Surrogate-model predictions

## tetragonal HfH2(101) deposited on rhombohedral Ni3Se2(10-11)
ML-estimated r2SCAN+rVV10 results
work of separation W_sep: 1.85 J/m2

## hexagonal Cr2AlC(0001) deposited on orthorhombic ZnSb(010)
ML-estimated r2SCAN+rVV10 results
remark: this method failed a lab check: work of separation
work of separation W_sep: 2.66 J/m2

## Fm-3m Cu(111) on P-6m2 WC(10-10)
ML-estimated r2SCAN+rVV10 results
work of separation W_sep: 3.62 J/m2

## cubic YAg(110) deposited on cubic Pd3Sn(111)
ML-estimated r2SCAN+rVV10 results
work of separation W_sep: 2.91 J/m2